Predictions of a model fitted to DFT for possibly hypothetical materials

When Bi and Ac on each other's sites in Ac3Bi3S11 (space group Pn-3) (charge: 0) is calculated with ML-r2SCAN, the antisite pair formation energy (nearby sites) is 0.61 eV.
When the N_O + O_N antisite pair in Ga11O15N (space group P42/m) (charge: 0) is calculated with ML-r2SCAN, the antisite pair formation energy (nearby sites) is 1.14 eV.
We ran ML-r2SCAN on the Sc_In + In_Sc antisite pair in Cu3Au-type Sc3In (charge: 0) and found that its antisite pair formation energy (nearby sites) is 1.81 eV.
When the Mo_W + W_Mo antisite pair in ordered W0.25Mo0.75S2 (space group P-1) (charge: 0) is calculated with ML-r2SCAN+rVV10, the antisite pair formation energy (nearby sites) is -0.08 eV.
When the As_Ru + Ru_As antisite pair in CaRu2As2 (space group I4/mmm) (charge: 0) is calculated with ML-r2SCAN, the antisite pair formation energy (nearby sites) is 4.17 eV.
We ran ML-r2SCAN on the Ir_Pt + Pt_Ir antisite pair in NbVIrPt (space group Pmmm) (charge: 0) and found that its antisite pair formation energy (nearby sites) is 0.04 eV.
When Hf and Sc on each other's sites in Hf16Sc5Ti6N30 (space group C2/m) (charge: 0) is calculated with ML-r2SCAN, the antisite pair formation energy (nearby sites) is -0.42 eV.
When Au and Sc on each other's sites in ScAu6In (space group C2/m) (charge: 0) is calculated with ML-r2SCAN, the antisite pair formation energy (nearby sites) is 0.90 eV.
When the O_Se + Se_O antisite pair in Bi2O2Se (space group Pnnm) (charge: 0) is calculated with ML-r2SCAN, the antisite pair formation energy (nearby sites) is 2.99 eV.
We ran ML-r2SCAN on the La_Ga + Ga_La antisite pair in LaGa (space group Cmcm) (charge: 0) and found that its antisite pair formation energy (nearby sites) is 3.25 eV.
When the Lu_Te + Te_Lu antisite pair in RbBaLuTeO6 (space group F-43m) (charge: 0) is calculated with ML-r2SCAN, the antisite pair formation energy (nearby sites) is 3.59 eV.
When As and Bi on each other's sites in Mg8BiAs7 (space group F-43m) (charge: 0) is calculated with ML-r2SCAN, the antisite pair formation energy (nearby sites) is 0.52 eV.
We ran ML-r2SCAN+U on the Li_Ni + Ni_Li antisite pair in Li3NiO(PO4)2 (space group P21/c) (charge: 0) and found that its antisite pair formation energy (nearby sites) is 1.21 eV.
We ran ML-r2SCAN on the P_In + In_P antisite pair in B2 InP (charge: 0) and found that its antisite pair formation energy (nearby sites) is 1.27 eV.
When the Pt_Zr + Zr_Pt antisite pair in Zr2Pt (space group P63/mmc) (charge: 0) is calculated with ML-r2SCAN, the antisite pair formation energy (nearby sites) is 2.08 eV.
We ran ML-r2SCAN on the P_Rh + Rh_P antisite pair in CeRh2P2 (space group P4/nmm) (charge: 0) and found that its antisite pair formation energy (nearby sites) is 2.32 eV.
When the Ni_Ti + Ti_Ni antisite pair in full-Heusler Ni2TiIn (charge: 0) is calculated with ML-r2SCAN, the antisite pair formation energy (nearby sites) is 1.10 eV.
When Pm and S on each other's sites in PmS2Pd (space group Cmcm) (charge: 0) is calculated with ML-r2SCAN, the antisite pair formation energy (nearby sites) is 5.07 eV.
When the Ga_Sc + Sc_Ga antisite pair in Sc4Ga2O (space group I4/mmm) (charge: 0) is calculated with ML-r2SCAN, the antisite pair formation energy (nearby sites) is 4.11 eV.
We ran ML-r2SCAN on the Pt_Si + Si_Pt antisite pair in Sr9MnCoSi10Pt6 (space group P-3m1) (charge: 0) and found that its antisite pair formation energy (nearby sites) is 0.90 eV.
We ran ML-r2SCAN on the Al_Zr + Zr_Al antisite pair in ZrAlSi (space group P4/nmm) (charge: 0) and found that its antisite pair formation energy (nearby sites) is 2.42 eV.
When the In_Si + Si_In antisite pair in Mn3In4Si2Mo (space group P-3) (charge: 0) is calculated with ML-r2SCAN, the antisite pair formation energy (nearby sites) is 0.75 eV.
When the Ti_Ta + Ta_Ti antisite pair in TiTa3N4 (space group Pm-3m) (charge: 0) is calculated with ML-r2SCAN, the antisite pair formation energy (nearby sites) is -0.48 eV.
When the Sb_Co + Co_Sb antisite pair in La2CoZnSb (space group P4/mmm) (charge: 0) is calculated with ML-r2SCAN+rVV10, the antisite pair formation energy (nearby sites) is 2.70 eV.